Compound  Space group  Functional  Interband ε2 (2 eV)
Ba₆Zr₂Sb₃Pd₈Pt₈  P3m1  ML-DFT (r2SCAN)  14.5
YCuPd₂  Cmcm  ML-DFT (r2SCAN)  16.2